Machine-learning estimates, not calculations

formula; case; method; remark; ε(1+/0) − E_v [eV]
4H-SiC; carbon–arsenic complex (CSi–AsC); ML-estimated HSE06; shallow levels aren't counted; 3